Cs2 F6 Rb1 Zn1 (space group #225) by ML-r2SCAN => E_form -2.63 eV atom⁻¹
Ca1 S3(101) (space group #113) by ML-r2SCAN => ionisation energy 5.11 eV